{"compound": "Pb2OS", "space_group": "Pmmn", "method": "ML-DFT-HSE06", "estimated lowest direct bandgap [eV]": 1.76}
{"compound": "Li3Sn2TiO6", "space_group": "Cm", "method": "ML-DFT-HSE06", "estimated lowest direct bandgap [eV]": 2.36}
{"compound": "Ag2SrGeSeS3", "space_group": "Cm", "method": "ML-DFT-HSE06", "estimated lowest direct bandgap [eV]": 1.73}
{"compound": "MgSeF6", "space_group": "P2_1/c", "method": "ML-DFT-HSE06", "estimated lowest direct bandgap [eV]": 6.19}
{"compound": "CuC2S2O6F6", "space_group": "P-1", "method": "ML-DFT-HSE06", "estimated lowest direct bandgap [eV]": 4.14}
{"compound": "KSr4N2I3", "space_group": "Immm", "method": "ML-DFT-HSE06", "estimated lowest direct bandgap [eV]": 2.43}
{"compound": "Gd2Hf2O5S2", "space_group": "I4/mmm", "method": "ML-DFT-r2SCAN", "estimated lowest direct bandgap [eV]": 2.68}
{"compound": "LiBe3BO5", "space_group": "P2_1", "method": "ML-DFT-HSE06", "estimated lowest direct bandgap [eV]": 8.98}